Surrogate-model predictions for known or invented materials (not calculations):

Task: estimate the ML model of a dielectric-dependent hybrid + spin-orbit coupling result for the PbSnO3/Pb0.5Ba0.5SnO3 interface, (001) orientation, at the in-plane lattice constant of Ca0.5Pb0.5SnO3 (remark: this method failed a lab check).
Answer: valence-band edge of the first layer above that of the second layer 0.50 eV

Task: estimate the ML model of a dielectric-dependent hybrid + spin-orbit coupling result for PbZr0.75Ti0.25O3/LaLuO3 on Ba0.5Sr0.5ZrO3(001) (remark: this method failed a lab check).
Answer: valence-band edge of the first layer above that of the second layer 0.45 eV

Q: What does an ML model of a dielectric-dependent hybrid + spin-orbit coupling give for the β-Ga0.75Al1.25O3/β-Al0.25In0.25Ga1.5O3 interface, (−201) orientation, at the in-plane lattice constant of β-AlGaO3 (remark: this method failed a lab check)?
A: The valence-band edge of the first layer above that of the second layer is -0.48 eV.

Q: What does an ML model of a dielectric-dependent hybrid + spin-orbit coupling give for the K0.5Ag0.5Ta0.5Nb0.5O3/CaGe0.5Zr0.5O3 interface, (001) orientation, at the in-plane lattice constant of CaTiO3 (remark: this method failed a lab check)?
A: The valence-band edge of the first layer above that of the second layer is 1.14 eV.

Q: What does an ML model of a dielectric-dependent hybrid + spin-orbit coupling give for the PbTiO3/Ba0.5Sr0.5Hf0.25Ti0.75O3 interface, (001) orientation, at the in-plane lattice constant of Ba0.5Pb0.5TiO3 (remark: this method failed a lab check)?
A: The valence-band edge of the first layer above that of the second layer is 1.05 eV.

Task: estimate the ML model of a dielectric-dependent hybrid + spin-orbit coupling result for PbSnO3/LaGa0.5In0.5O3 on NdScO3(001) (remark: this method failed a lab check).
Answer: valence-band edge of the first layer above that of the second layer 0.63 eV

Q: What does an ML model of a dielectric-dependent hybrid + spin-orbit coupling give for β-Al1.5In0.25Ga0.25O3/β-AlIn0.5Ga0.5O3 on β-Al0.5Ga1.5O3(010) (remark: this method failed a lab check)?
A: The valence-band edge of the first layer above that of the second layer is -0.18 eV.

Task: estimate the ML model of a dielectric-dependent hybrid + spin-orbit coupling result for the PbTiO3/Na0.5K0.5SbO3 interface, (001) orientation, at the in-plane lattice constant of KNbO3 (remark: this method failed a lab check).
Answer: valence-band edge of the first layer above that of the second layer 1.57 eV

Task: estimate the ML model of a dielectric-dependent hybrid + spin-orbit coupling result for the PbTiO3/Ba0.5Pb0.5Hf0.75Ti0.25O3 interface, (001) orientation, at the in-plane lattice constant of KTaO3 (remark: this method failed a lab check).
Answer: valence-band edge of the first layer above that of the second layer 0.38 eV

Q: What does an ML model of a dielectric-dependent hybrid + spin-orbit coupling give for the AgNbO3/Ba0.5Pb0.5Hf0.75Ti0.25O3 interface, (001) orientation, at the in-plane lattice constant of LaAl0.75Ga0.25O3 (remark: this method failed a lab check)?
A: The valence-band edge of the first layer above that of the second layer is 0.16 eV.

Q: What does an ML model of a dielectric-dependent hybrid + spin-orbit coupling give for the β-AlGaO3/β-Al0.75In0.5Ga0.75O3 interface, (010) orientation, at the in-plane lattice constant of β-Ga2O3 (remark: this method failed a lab check)?
A: The valence-band edge of the first layer above that of the second layer is -0.05 eV.

Task: estimate the ML model of a dielectric-dependent hybrid + spin-orbit coupling result for the β-Al1.25In0.25Ga0.5O3/β-Ga1.25Al0.75O3 interface, (010) orientation, at the in-plane lattice constant of β-Al0.5In0.25Ga1.25O3 (remark: this method failed a lab check).
Answer: valence-band edge of the first layer above that of the second layer -0.18 eV